Machine-learning estimates, not calculations

* I4/mcm Ta5Ge3(110) on P6/mmm YCo5(10-10): estimated r²SCAN+rVV10 work of separation 5 J m-2
* cubic PdSb₂(100)/cubic Co₂MnSn(100) junction: estimated r²SCAN+rVV10 work of separation 2.7 J m-2
* cubic Pd(111)/cubic Ti₃AlC(100) junction: estimated r²SCAN+rVV10 work of separation 4.7 J m-2
* tetragonal Ni₂B(110)/orthorhombic V₃B₄(001) junction: estimated r²SCAN+rVV10 work of separation 5 J m-2
* hexagonal Y₅Si₃(101̄0)/cubic FeSi(110) junction: estimated r²SCAN+rVV10 (remark: this method failed a lab check: work of separation) work of separation 3.3 J m-2
* orthorhombic NiSi(001)/cubic YbIn(100) junction: estimated r²SCAN+rVV10 work of separation 2.5 J m-2
* Pm-3m ScPt(110) on Fm-3m LaBi(100): estimated r²SCAN+rVV10 work of separation 1.6 J m-2
* tetragonal TaNi₂(112)/tetragonal InGaAs₂(100) [zincblende (110)] junction: estimated r²SCAN+rVV10 (remark: this method failed a lab check: work of separation) work of separation 2.2 J m-2